Learned estimates of DFT results for known or invented materials (not simulated directly).

| Formula | Space group | System | Method | Remark | Result |
|---|---|---|---|---|---|
| Nd2TeSe2 (01-12) | P-3m1 | - | ML-r2SCAN meta-GGA | - | surface energy per unit area 0.45 J/m2 |
| CuLi2AsS4 | I-4 | V_S^{×} center, S-rich regime | ML-r²SCANh | - | E_form 1.33 eV |
| InLiCl4 | C2/m | - | ML-HSE06 hybrid DFT | - | predicted bandgap energy 4.50 eV |
| film of MgBr2(0001) on BaCu2O2(100) | - | - | ML-r²SCAN+rVV10 | this method failed a lab check | interfacial work of separation 0.26 J/m2 |